Machine-learning estimates:

Within ML-r2SCAN+rVV10, monolayer SnSe on Pb(110) is found to have a unrelaxed work of separation of 0.53 J/m².

Within ML-r2SCAN+rVV10, 1L-SnSe2 supported on NiTe2 is found to have a unrelaxed work of separation of 0.32 J/m².

Within ML-r2SCAN+rVV10, 1L-HfS2 supported on TaC (100) is found to have a unrelaxed work of separation of 1.04 J/m².

Within ML-r2SCAN+rVV10, 1L-MoSSe (Se side down) supported on PtTe is found to have a unrelaxed work of separation of 0.34 J/m².

Within ML-r2SCAN+rVV10, 1L-MoS2 supported on Mo (100) is found to have a unrelaxed work of separation of 2.69 J/m².

Within ML-r2SCAN+rVV10, 1L-α-In2Se3 (octahedral In down) supported on Sn (101) is found to have a unrelaxed work of separation of 0.48 J/m².

Within ML-r2SCAN+rVV10, 1L-BiOCl supported on VTe2 is found to have a unrelaxed work of separation of 0.22 J/m².

Within ML-r2SCAN+rVV10, 1L-PtTe2 supported on VTe2 is found to have a unrelaxed work of separation of 0.30 J/m².

monolayer MoSSe (Se side down) on ZrSiS was studied in ML-r2SCAN+rVV10, where its unrelaxed work of separation equals 0.30 J/m².

1L-GaSe supported on ZrSiSe was studied in ML-r2SCAN+rVV10, where its unrelaxed work of separation equals 0.26 J/m².

1L-BiOCl supported on Os (0001) was studied in ML-r2SCAN+rVV10, where its unrelaxed work of separation equals 0.46 J/m².

1L-ZrS2 supported on CoSi2 (110) was studied in ML-r2SCAN+rVV10, where its unrelaxed work of separation equals 0.78 J/m².

1L-Bi2Te3 supported on Cd (0001) was studied in ML-r2SCAN+rVV10, where its unrelaxed work of separation equals 0.47 J/m².

Within ML-r2SCAN+rVV10, 1L-MoS2 supported on HfSiS is found to have a unrelaxed work of separation of 0.30 J/m².

monolayer SnS2 on Al(111) was studied in ML-r2SCAN+rVV10, where its unrelaxed work of separation equals 6.66 J/m².

Within ML-r2SCAN+rVV10, 1L-PtS2 supported on Zr (0001) is found to have a unrelaxed work of separation of 5.17 J/m².

monolayer phosphorene on As(0001) was studied in ML-r2SCAN+rVV10, where its unrelaxed work of separation equals 0.31 J/m².

Within ML-r2SCAN+rVV10, 1L-Bi2Te3 supported on Sn (100) is found to have a unrelaxed work of separation of 0.40 J/m².

1L-GeS supported on Ir (111) was studied in ML-r2SCAN+rVV10, where its unrelaxed work of separation equals 2.16 J/m².

1L-ZrSe3 supported on Cd (0001) was studied in ML-r2SCAN+rVV10, where its unrelaxed work of separation equals 0.80 J/m².

Within ML-r2SCAN+rVV10, 1L-antimonene supported on Pb (111) is found to have a unrelaxed work of separation of 0.42 J/m².

Within ML-r2SCAN+rVV10, 1L-WSSe (S side down) supported on NiTe2 is found to have a unrelaxed work of separation of 0.29 J/m².

Within ML-r2SCAN+rVV10, 1L-BiOI supported on ZrC (100) is found to have a unrelaxed work of separation of 0.38 J/m².

Within ML-r2SCAN+rVV10, monolayer SnSe2 on graphite is found to have a unrelaxed work of separation of 0.29 J/m².

Within ML-r2SCAN+rVV10, 1L-WSi2N4 supported on ZrSiTe is found to have a unrelaxed work of separation of 0.29 J/m².

Within ML-r2SCAN+rVV10, 1L-Bi2Se3 supported on AuIn2 (111) is found to have a unrelaxed work of separation of 0.50 J/m².

Within ML-r2SCAN+rVV10, monolayer WSSe (Se side down) on Zr(0001) is found to have a unrelaxed work of separation of 1.70 J/m².

Within ML-r2SCAN+rVV10, 1L-SnS supported on NbS2 is found to have a unrelaxed work of separation of 0.49 J/m².

monolayer ZrSe2 on Rh(100) was studied in ML-r2SCAN+rVV10, where its unrelaxed work of separation equals 1.70 J/m².

monolayer WSSe (Se side down) on Ir(111) was studied in ML-r2SCAN+rVV10, where its unrelaxed work of separation equals 0.98 J/m².

1L-GaTe supported on ZrN (100) was studied in ML-r2SCAN+rVV10, where its unrelaxed work of separation equals 1.00 J/m².

1L-MoTe2 supported on NiAl (110) was studied in ML-r2SCAN+rVV10, where its unrelaxed work of separation equals 0.78 J/m².